Surrogate-model predictions

We ran ML-predicted r2SCAN+rVV10 on a film of Al(100) on Mo3Al2C(100) and found that its work of separation is 3.37 J/m².